* Sr5Cu2Zn5 (C2/m): ML-r²SCAN r.m.s. Fermi speed 4.51 ×10⁵ m/s
* Y<sub>3</sub>GeB<sub>12</sub>Os<sub>12</sub> (Cmmm, #65): ML-r²SCAN r.m.s. Fermi speed 3.07 ×10⁵ m/s
* MgMnBaP (P4/nmm, #129): ML-r2SCAN+rVV10 r.m.s. Fermi speed 3.43 ×10⁵ m/s
* AuBa<sub>2</sub>Ge<sub>3</sub> (Fmmm, #69): ML-r²SCAN r.m.s. Fermi speed 3.51 ×10⁵ m/s
* Ra<sub>6</sub>ON<sub>2</sub>F<sub>3</sub> (C2/m, #12): ML-r²SCAN r.m.s. Fermi speed 5.09 ×10⁵ m/s
* Pd<sub>4</sub>Ni<sub>3</sub>Cu<sub>8</sub>Sc<sub>16</sub>Hf (R-3m, #166): ML-r²SCAN r.m.s. Fermi speed 3.28 ×10⁵ m/s
* Ti<sub>2</sub>PdLa (Pmmn, #59): ML-r²SCAN r.m.s. Fermi speed 2.67 ×10⁵ m/s
* Sn<sub>2</sub>PdCo<sub>3</sub>La<sub>2</sub> (P3m1, #156): ML-r²SCAN r.m.s. Fermi speed 3.58 ×10⁵ m/s
* WB<sub>2</sub> (P6/mmm, #191): ML-r²SCAN r.m.s. Fermi speed 9.0 ×10⁵ m/s
* Sr2Ti4In5Ni2Ag (I4mm): ML-r²SCAN r.m.s. Fermi speed 2.73 ×10⁵ m/s
* Pu<sub>2</sub>GdCeK<sub>3</sub>Te<sub>7</sub> (P6<sub>3</sub>/m, #176): ML-r2SCAN+rVV10 r.m.s. Fermi speed 0.735 ×10⁵ m/s
* Sn<sub>2</sub>NiIr (Pmc2<sub>1</sub>, #26): ML-r²SCAN r.m.s. Fermi speed 5.70 ×10⁵ m/s
* YCuZnSi2 (F-43m): ML-r²SCAN r.m.s. Fermi speed 6.89 ×10⁵ m/s
* SnRh<sub>5</sub>La<sub>2</sub>B<sub>2</sub> (P4/mbm, #127): ML-r²SCAN r.m.s. Fermi speed 4.51 ×10⁵ m/s
* Sn<sub>2</sub>Zn<sub>2</sub>Ba (I4/mmm, #139): ML-r²SCAN r.m.s. Fermi speed 10.0 ×10⁵ m/s
* Nb7Co3B8 (P6/mmm): ML-r²SCAN r.m.s. Fermi speed 2.73 ×10⁵ m/s
* Cu<sub>2</sub>Ni<sub>2</sub>Y<sub>2</sub>Te<sub>3</sub> (P4/m, #83): ML-r²SCAN r.m.s. Fermi speed 2.82 ×10⁵ m/s
* Ca<sub>16</sub>Mn<sub>4</sub>BOsN<sub>16</sub> (P2<sub>1</sub>/m, #11): ML-r²SCAN r.m.s. Fermi speed 1.58 ×10⁵ m/s
* AuRhPtSr<sub>6</sub> (P-31m, #162): ML-r²SCAN r.m.s. Fermi speed 3.86 ×10⁵ m/s
* Ga<sub>8</sub>Cr<sub>3</sub>Ho<sub>3</sub> (Immm, #71): ML-r²SCAN r.m.s. Fermi speed 2.95 ×10⁵ m/s
* Ca2Pt4AgSn3 (P-4m2): ML-r²SCAN r.m.s. Fermi speed 5.93 ×10⁵ m/s
* Ag<sub>2</sub>Sr<sub>2</sub>Ge (C2/m, #12): ML-r²SCAN r.m.s. Fermi speed 3.06 ×10⁵ m/s
* PdSnPt<sub>5</sub> (P4/mmm, #123): ML-r²SCAN r.m.s. Fermi speed 4.47 ×10⁵ m/s
* NbMo9 (P21/m): ML-r²SCAN r.m.s. Fermi speed 8.0 ×10⁵ m/s